Learned estimates of DFT results (not simulated directly)

We ran ML-r²SCAN on Zn in Ag at 450 K and found that its ΔG_seg (bulk → GB) is -0.13 eV.
We ran ML-r²SCAN on a dilute solid solution of iron in alpha-Ta and found that its E_sol relative to the pure solute element is 0.37 eV.
We ran ML-r2SCAN+rVV10 on NiAl(110) on SnO(001) (litharge structure) (remark: this method failed a lab check) and found that its interfacial cleavage energy is 1.02 J/m2.
When rhombohedral Ni₂Mn₃O₈ (R3̄m) is calculated with ML-r2SCAN+U, the ΔEf is -1.64 eV atom⁻¹.
We ran ML-HSE on cubic Tl₅FeBr₈ (F4̄3m) and found that its estimated energy band gap is 2.16 eV.
We ran ML-r²SCAN on rhombohedral Al₆In₃Ga₂CoPt₆ (R3̄m) and found that its Drude plasma energy ħΩ_p is 4.97 eV.
When a tetragonal TaO₂(100)/hexagonal CuScO₂(101̄0) Schottky contact is calculated with ML-r2SCAN+rVV10 with HSE06 band edges (remark: this method failed a lab check), the n-type barrier height is 1.48 eV.
When the Bi(0001)/MoTe₂ monolayer contact is calculated with ML-r2SCAN+rVV10, the unrelaxed work of separation W_sep is 0.30 J/m2.
When monoclinic Li₃Ni₂AsO₆ (C2/m) is calculated with ML-r2SCAN+U and HSE06, the ε∞ is 3.67.
When orthorhombic Sc₂₀Co₃Ni₄ (Amm2) is calculated with ML-r²SCAN, the ΔEf is -0.16 eV atom⁻¹.
When the point defect Al_Si in monoclinic Cu₂CdSiSe₂O₂ (C2) is calculated with ML-r2SCAN with HSE06 band edges (remark: further charges may be stable), the transition level ε(0/-1) measured from the VBM is 0.18 eV.
We ran ML-HSE06 + spin-orbit coupling on the Si–GaSb₀.₁₂₅As₀.₈₇₅ heterointerface, coherently strained to (110)-oriented Ge (remark: this method failed a lab check) and found that its valence band offset of Si with respect to GaAs₀.₈₇₅Sb₀.₁₂₅ is -0.27 eV.